Estimates for ideal, clean interfaces

crystal & functional & remark & work of separation [J/m²] \\
\hline
Pt(001) coating on Ru-ended RuSi(111) (caesium chloride type) & ML-r2SCAN+rVV10 & this method has passed no lab check, and failed one on pairs that react & 4 \\
P213 RhSi(100) on Fm-3m TiN(100) & ML-r2SCAN+rVV10 & - & 1.8 \\
hexagonal BaAgP(0001)/cubic Na2Te(111) & ML-r2SCAN+rVV10 & - & 0.9 \\
Pm-3m CoGa(110) on I-4 ZnIn2Se4(100) & ML-r2SCAN+rVV10 & this method failed a lab check: work of separation & 0.8 \\
I4/mcm Ta2Ni(211) on Pm-3m HoHg(110) & ML-r2SCAN+rVV10 & - & 3.1 \\
cubic TiRe(100)/cubic LuIr2(110) & ML-r2SCAN+rVV10 & - & 5.5 \\
Sc(0001) coating on MoB(110) (α-MoB type) & ML-r2SCAN+rVV10 & this method has passed no lab check, and failed one on pairs that react & 4 \\
hexagonal Hf(10-10)/tetragonal Gd2BiO2(101) & ML-r2SCAN+rVV10 & - & 2.7 \\
cubic Th(111)/orthorhombic Pd2B(010) & ML-r2SCAN+rVV10 & - & 3.3 \\
cubic SnTe(100)/orthorhombic BeO2H2(001) & ML-r2SCAN+rVV10 & - & 0.4 \\
cubic Rh(111)/cubic NdHg(111) & ML-r2SCAN+rVV10 & - & 3.6 \\
orthorhombic Ni2Si(101)/rhombohedral KSmS2(0001) & ML-r2SCAN+rVV10 & this method failed a lab check: work of separation & 0.4 \\
Na(110) on Y-ended YB2(11−21) (aluminium diboride structure) & ML-r2SCAN+rVV10 & this method has passed no lab check, and failed one on pairs that react & 0.8 \\
TaN(10-10) (P-6m2)/hexagonal CdSe(0001)A & ML-r2SCAN+rVV10 & this method failed a lab check: work of separation & 0.5 \\
R-3m RbNdSe2(10-14) on P-4m2 HgCdTe2(112) [zincblende (110)] & ML-r2SCAN+rVV10 & - & 0.4 \\
cubic YPtSb(100)/cubic MgO(100) & ML-r2SCAN+rVV10 & - & 0.7 \\